Y2(CO3)3 (I213), O vacancy by ML-DD-RSH-CAM (remark: further charges may be stable) -> charge-state transition level (0/-) referenced to the VBM 8.7 eV
Tl₃U₄La₂Se₁₅ (#5), Sb_Tl center by ML-HSE06 (remark: further charges may be stable) -> charge-state transition level (0/-) referenced to the VBM 1.2 eV
Mo2SeS3 (P3m1), Ni on Mo's site by ML-r2SCAN+rVV10 with HSE06 band edges (remark: further charges may be stable) -> charge-state transition level (0/-) referenced to the VBM 0.7 eV
BiYSe₃ (#11), Pb_Bi center by ML-HSE06 (remark: further charges may be stable) -> charge-state transition level (0/-) referenced to the VBM 0.2 eV
Al₇In₂Zn₂P₉ (#44), Fe_In center by ML-HSE06 (remark: further charges may be stable) -> charge-state transition level (0/-) referenced to the VBM 0.9 eV
monazite-type YPO₄, C_P center by ML-r2SCAN with HSE06 band edges (remark: further charges may be stable) -> charge-state transition level (0/-) referenced to the VBM 2.0 eV
CaSi₇N₁₀ (#7), Li_Ca center by ML-HSE06 (remark: further charges may be stable) -> charge-state transition level (0/-) referenced to the VBM 0.8 eV
GaCd₂AgS₄ (#31), Mn_Ga center by ML-r2SCAN with HSE06 band edges (remark: further charges may be stable) -> charge-state transition level (0/-) referenced to the VBM 1.0 eV
ZnMg₂SeS₂ (#36), Li_Mg center by ML-r2SCAN with HSE06 band edges (remark: further charges may be stable) -> charge-state transition level (0/-) referenced to the VBM 1.1 eV
CaZn(CO3)2 (R-3), Ag on Zn's site by ML-DD-RSH-CAM (remark: further charges may be stable) -> charge-state transition level (0/-) referenced to the VBM 3.8 eV
NbLi₃O₄ (#217), Mg_Li center by ML-HSE06 (remark: further charges may be stable) -> charge-state transition level (0/-) referenced to the VBM 4.9 eV
CdZnTe2 (I-42d), V on Cd's site by ML-r2SCAN+rVV10 with HSE06 band edges (remark: further charges may be stable) -> charge-state transition level (0/-) referenced to the VBM 2.1 eV
SnO₂ (#136), Ag_Sn center by ML-HSE06 (remark: further charges may be stable) -> charge-state transition level (0/-) referenced to the VBM 1.4 eV
ordered MgSn₀.₅Si₀.₅P₂ (#82), Te_P center by ML-DD-RSH-CAM (remark: further charges may be stable) -> charge-state transition level (0/-) referenced to the VBM 2.2 eV
La₂O₂Te (#139), Se_La center by ML-r2SCAN with HSE06 band edges (remark: further charges may be stable) -> charge-state transition level (0/-) referenced to the VBM 0.7 eV
sphalerite ZnTe, F_Te center by ML-HSE06 (remark: further charges may be stable) -> charge-state transition level (0/-) referenced to the VBM 1.3 eV
ZnMg₂O₃ (#36), Ir_O center by ML-r2SCAN with HSE06 band edges (remark: further charges may be stable) -> charge-state transition level (0/-) referenced to the VBM 3.3 eV
Y2Mo3O12 (Pba2), Nb on Mo's site by ML-HSE06 (remark: further charges may be stable) -> charge-state transition level (0/-) referenced to the VBM 1.4 eV
PtMgNd₂O₆ (#14), Pt_Nd center by ML-r2SCAN with HSE06 band edges (remark: further charges may be stable; 4f levels left out) -> charge-state transition level (0/-) referenced to the VBM 1.6 eV
SrGeN₂ (#64), Na_Sr center by ML-HSE06 (remark: further charges may be stable) -> charge-state transition level (0/-) referenced to the VBM 0.3 eV
NaMnFeO5 (Cmc21), Ba on O's site by ML-HSE06 (remark: further charges may be stable) -> charge-state transition level (0/-) referenced to the VBM 1.6 eV
ullmannite-type IrBiSe, P_Se center by ML-r2SCAN with HSE06 band edges (remark: further charges may be stable) -> charge-state transition level (0/-) referenced to the VBM 0.0 eV
GaInCuAgTe₄ (#82), V_Cu center by ML-r2SCAN+rVV10 with HSE06 band edges (remark: further charges may be stable) -> charge-state transition level (0/-) referenced to the VBM 0.0 eV
CdTl₂GeTeSe₃ (#8), N_Se center by ML-r2SCAN+rVV10 with HSE06 band edges (remark: further charges may be stable) -> charge-state transition level (0/-) referenced to the VBM 0.0 eV